Task: estimate the ML-r2SCAN result for InSbS4 [P2/m].
Answer: total (electronic + ionic) dielectric constant 15

Q: What does ML-r2SCAN and r2SCAN+rVV10 give for Cu2ZnGeSe4 [I-4]?
A: The total (electronic + ionic) dielectric constant is 13.